Estimates from a network trained on simulations for possibly hypothetical materials

ML-DFT-r2SCAN run on HfNiSi₂ [Pmmn, orthorhombic] finished: average interband contribution to Im(ε) in the 800–2500 nm range = 31.9
ML-DFT-r2SCAN run on Hf₆IrSn₂ [P6̄2m, hexagonal] finished: average interband contribution to Im(ε) in the 800–2500 nm range = 27.0
ML-DFT-r2SCAN run on Nb₈W₂Mo [C2/m, monoclinic] finished: average interband contribution to Im(ε) in the 800–2500 nm range = 38.0
ML-DFT-r2SCAN run on Cu₆Au₅Zn [Immm, orthorhombic] finished: average interband contribution to Im(ε) in the 800–2500 nm range = 15.7
ML-DFT-r2SCAN run on Ca₂Pt₂AsP [Pmc2₁, orthorhombic] finished: average interband contribution to Im(ε) in the 800–2500 nm range = 7.8
ML-DFT-r2SCAN run on Ni3AuPt [Pm-3m] finished: average interband contribution to Im(ε) in the 800–2500 nm range = 43.6
ML-DFT-r2SCAN run on K₁₂Rb₁₀Na₈O₅ [P3, trigonal] finished: average interband contribution to Im(ε) in the 800–2500 nm range = 7.3
ML-DFT-r2SCAN run on CrRh₄ZnGa₂ [P4/mmm, tetragonal] finished: average interband contribution to Im(ε) in the 800–2500 nm range = 32.4
ML-DFT-r2SCAN run on Rh₅PtSc₂ [Cmmm, orthorhombic] finished: average interband contribution to Im(ε) in the 800–2500 nm range = 54.5
ML-DFT-r2SCAN run on Pt₂CaB [Cmcm, orthorhombic] finished: average interband contribution to Im(ε) in the 800–2500 nm range = 21.4
ML-DFT-r2SCAN run on Zr₆Ru₅Cu [Immm, orthorhombic] finished: average interband contribution to Im(ε) in the 800–2500 nm range = 39.7
ML-DFT-r2SCAN run on Ba₃Rh₄Sb₄ [Pmma, orthorhombic] finished: average interband contribution to Im(ε) in the 800–2500 nm range = 25.3
ML-DFT-r2SCAN run on miassite (Rh₁₇S₁₅) finished: average interband contribution to Im(ε) in the 800–2500 nm range = 25.2
ML-DFT-r2SCAN run on PdPtVAs [F-43m] finished: average interband contribution to Im(ε) in the 800–2500 nm range = 29.7
ML-DFT-r2SCAN run on Li₃Al₂Ga₄TeRu [P2/m, monoclinic] finished: average interband contribution to Im(ε) in the 800–2500 nm range = 21.0
ML-DFT-r2SCAN run on Ca₄Al₃In₁₆ [P4/mmm, tetragonal] finished: average interband contribution to Im(ε) in the 800–2500 nm range = 65.5
ML-DFT-r2SCAN run on YZr₂Rh₂ [I4/mmm, tetragonal] finished: average interband contribution to Im(ε) in the 800–2500 nm range = 30.1
ML-DFT-r2SCAN run on Ca₂Pt₂Si [Immm, orthorhombic] finished: average interband contribution to Im(ε) in the 800–2500 nm range = 19.5
ML-DFT-r2SCAN run on YCoAl₄ [Pmma, orthorhombic] finished: average interband contribution to Im(ε) in the 800–2500 nm range = 29.9
ML-DFT-r2SCAN run on Ge3GaIr4 [P4/mmm] finished: average interband contribution to Im(ε) in the 800–2500 nm range = 19.2
ML-r2SCAN+U run on Cu3MgNi4O12 [Im-3] finished: average interband contribution to Im(ε) in the 800–2500 nm range = 13.7
ML-DFT-r2SCAN run on Mn2Au2Sr3 [C2/m] finished: average interband contribution to Im(ε) in the 800–2500 nm range = 30.2
ML-DFT-r2SCAN run on Pa₂Nb₈Ni₆BiPd₁₅ [P4mm, tetragonal] finished: average interband contribution to Im(ε) in the 800–2500 nm range = 47.8
ML-DFT-r2SCAN run on Sc₃ZrTe₄ [R3̄m, rhombohedral] finished: average interband contribution to Im(ε) in the 800–2500 nm range = 17.1
ML-DFT-r2SCAN run on Ga₆P₅ [R3̄c, rhombohedral] finished: average interband contribution to Im(ε) in the 800–2500 nm range = 6.5
ML-DFT-r2SCAN run on CaAu2Sn2 [I4/mmm] finished: average interband contribution to Im(ε) in the 800–2500 nm range = 17.6
ML-DFT-r2SCAN run on DyGa₂Ni₂ [I4/mmm, tetragonal] finished: average interband contribution to Im(ε) in the 800–2500 nm range = 32.2
ML-DFT-r2SCAN run on Ca₈Ti₃Si₁₁IrPt₁₂ [P3̄m1, trigonal] finished: average interband contribution to Im(ε) in the 800–2500 nm range = 26.7
ML-DFT-r2SCAN run on Sc₂NiPt₂Al [Ibam, orthorhombic] finished: average interband contribution to Im(ε) in the 800–2500 nm range = 38.3
ML-DFT-r2SCAN run on CaIr₄Bi₂ [Pmm2, orthorhombic] finished: average interband contribution to Im(ε) in the 800–2500 nm range = 36.7
ML-DFT-r2SCAN run on PdZrFe₂ [Fm3̄m, cubic] finished: average interband contribution to Im(ε) in the 800–2500 nm range = 40.7
ML-DFT-r2SCAN run on MnTcNi3Pt3 [Pmm2] finished: average interband contribution to Im(ε) in the 800–2500 nm range = 68.8